Throughout this document, values are a machine-learned model's estimates of what the named functional would produce, not calculations or measurements. Some random noise has been added.

Method: surrogate r2SCAN; property: interfacial segregation energy (energy at the preferred interface site, taking the semiconductor interior as zero); structure: B at a site normally held by Si at the amorphous CaO/Si(001) interface (remark: an idealized interface; a learned potential made the glass); value: -0.7 eV.
Density functional theory with surrogate r2SCAN puts the segregation energy (energy change on moving the dopant from inside the semiconductor to its most stable interface site) for an interstitial Pt atom located at the SiGe(001)/TiGe2 boundary (remark: an idealized interface) at about -2.7 eV.
For the bulk-to-interface transfer energy (dopant energy at the best interface site minus that in the semiconductor) of an interface between amorphous Ta0.6Si0.4O2.3 and Si(001) containing an interstitial Sc atom (remark: an idealized interface; a learned potential made the glass), surrogate r2SCAN yields -2.8 eV.
The surrogate r2SCAN number for the dopant segregation energy (positive if the dopant prefers the semiconductor interior to every interface site) of TiOs (relaxed from COD 1537945) on Si(111) with interstitial Hf at the interface (remark: an idealized interface) is about -3.3 eV.
For a system consisting of the Zr5Ge3/Si(110) heterointerface hosting a single Li interstitial (remark: an idealized interface), the surrogate r2SCAN best-site segregation energy (interface minus semiconductor interior) is -0.32 eV.
For Ru at an interstitial site at the interface between AuAl2 and Si(001) (remark: an idealized interface), we find the surrogate r2SCAN interfacial segregation energy to be about -2.9 eV.
For interstitial Ru at the interface between amorphous ScTaO4 and Si(001) (remark: an idealized interface; a learned potential made the glass), surrogate r2SCAN gives the segregation energy per atom (most stable interface position minus a position inside the semiconductor) as 0.2 eV.
The predicted interfacial dopant segregation energy for Se substituting for Si located at the Si(001)/TiRu (relaxed from COD 1537946) boundary (remark: an idealized interface), using surrogate r2SCAN, is -2.1 eV.
In the case of S at a site normally held by Si at an interface site in the amorphous Al0.7Ca0.3O1.35/SiGe3(001) stack (remark: an idealized interface; a learned potential made the glass), the segregation energy (energy change on moving the dopant from inside the semiconductor to its most stable interface site) from surrogate r2SCAN is -3.31 eV.
Applied to As at a site normally held by Si at the interface that Si(111) forms with Er5Si3 (remark: an idealized interface), surrogate r2SCAN gives the segregation energy (final minus initial energy as the dopant leaves the semiconductor interior for the best interface site) as about -1.10 eV.
The surrogate r2SCAN functional places the solute segregation energy (energy with the dopant at its preferred interface site less that with it in the semiconductor) for substitutional C on the Si site at the interface between Tm (hcp) and SiGe(001) (remark: an idealized interface) at -0.9 eV.
